Output of a DFT surrogate

We ran ML-r2SCAN+SOC on Si$_{10}$H$_{10}$Se$_{3}$ (space group P-1) and found that its valence spin splitting coefficient α is 0.0000 eV Å.

When CsNaHfS$_{3}$ (space group P-1) is calculated with ML-r2SCAN+SOC, the valence spin splitting coefficient α is 0.0000 eV Å.

We ran ML-r2SCAN+SOC on ordered SrZn$_{0.25}$Hg$_{0.75}$AsF (space group P4/nmm) and found that its valence spin splitting coefficient α is 0.0000 eV Å.

When Li$_{4}$CaMo$_{3}$O$_{12}$ (space group P2/c) is calculated with ML-r2SCAN+SOC, the valence spin splitting coefficient α is 0.0000 eV Å.

We ran ML-r2SCAN+SOC on C$_{12}$H$_{18}$Cl$_{2}$Ru$_{2}$PdS (space group P-1) and found that its valence spin splitting coefficient α is 0.0000 eV Å.

When K$_{2}$ZnSbH (space group P2$_{1}$/m) is calculated with ML-r2SCAN+SOC, the valence spin splitting coefficient α is 0.0000 eV Å.

When CdGa2S4 (space group I-4) is calculated with ML-r2SCAN+SOC, the valence spin splitting coefficient α is 0.0913 eV Å.

We ran ML-r2SCAN+SOC on F6InLiRb2 (space group Fm-3m, no. 225) and found that its valence spin splitting coefficient α is 0.0000 eV Å.